{"compound": "RbScIn2Cl6", "space_group": "R-3, rhombohedral", "method": "ML-r²SCAN+rVV10", "bulk modulus B_0 [GPa]": 18.1}
{"compound": "BaPd2GaAl", "space_group": "P4/mmm, tetragonal", "method": "ML-DFT-r2SCAN", "bulk modulus B_0 [GPa]": 75}
{"compound": "HfTi3N4", "space_group": "R-3m", "method": "ML-DFT-r2SCAN", "bulk modulus B_0 [GPa]": 287}
{"compound": "MgHfRhPd", "space_group": "F-43m, cubic", "method": "ML-DFT-r2SCAN", "bulk modulus B_0 [GPa]": 150}
{"compound": "HfTe", "space_group": "I4_1md, tetragonal", "method": "ML-r²SCAN+rVV10", "bulk modulus B_0 [GPa]": 112}
{"compound": "Na2H2Se", "space_group": "C2/c", "method": "ML-DFT-r2SCAN", "bulk modulus B_0 [GPa]": 20.8}
{"compound": "LuZn3Hf3F21", "space_group": "C2/c, monoclinic", "method": "ML-DFT-r2SCAN", "bulk modulus B_0 [GPa]": 63}
{"compound": "Pd8Au", "space_group": "I4/mmm, tetragonal", "method": "ML-DFT-r2SCAN", "bulk modulus B_0 [GPa]": 181}